Machine-learning estimates, not calculations

With ML-r2SCAN, we obtain for Cu atom at an interstitial site carrying total charge 0 in GeO2 in P3121 (α-quartz) a rate-limiting migration barrier of 0.25 eV. With ML-r2SCAN, we obtain for N migration by the vacancy mechanism in SiC in F-43m (3C, on C's site, paired with a vacancy of C, charge 0) a migration enthalpy of 3.81 eV. With estimated r2SCAN, we obtain for Ge migration by the interstitial mechanism in Cu2O in Pn-3m (cuprite, charge +2) a migration barrier of 0.61 eV. Calculations on Ge_Ga with a neighbouring V_Ga carrying total charge +2 in zinc-blende GaSb with surrogate r2SCAN yield an activation energy for migration of 1.92 eV.